- monolayer SnS on Sb(01-12): ML-r2SCAN+rVV10 with HSE06 band edges (remark: this method failed a lab check) electron barrier height 1.06 eV
- Ge3SSe2 (P3m1), (01-11)-oriented surface: ML-RPBE adsorption energy of atomic chlorine at the GGA-RPBE level -0.15 eV